Machine-learning estimates, not calculations

With ML-HSE06, we obtain for the +1 state of Ta atom at an interstitial site in SiC in P63mc (4H) a diffusion barrier of 2.38 eV.
Calculations on a complex of the P_Hf substitutional defect and substitutional Sc on the Hf site at nearest-neighbour separation in monoclinic HfO2 with ML-predicted HSE06 yield a complex binding energy for total charge +1 of 0.47 eV.
With ML-predicted HSE06, we obtain for the N_O-Y_Al pair in θ-Al2O3 in C2/m a complex binding energy for total charge 0 of -0.07 eV.
With surrogate HSE06, we obtain for Fe on Ga moving with a neighbouring V_Ga in charge state -4 in GaN (wurtzite) a migration barrier of 2.1 eV.
With estimated HSE06, we obtain for a complex of As at an O site and F on the O site in monoclinic Ga2O3 (remark: shallow levels aren't counted) a transition level below conduction band (+4/+2) of 2.81 eV.